Surrogate-model predictions for known or invented materials.

SrPdIn (space group Pnma, No. 62) by ML-DFT (r2SCAN) → room-temperature resistivity 24 micro-ohm cm
Nb5Zn4P4 (space group I4/m, No. 87) by ML-DFT (r2SCAN) → room-temperature resistivity 51 micro-ohm cm
PtMo7 (space group Fmm2, No. 42) by ML-DFT-PBEsol → room-temperature resistivity 20 micro-ohm cm
LaCo2Al3 (space group Cmcm) by ML-DFT (r2SCAN) → room-temperature resistivity 50 micro-ohm cm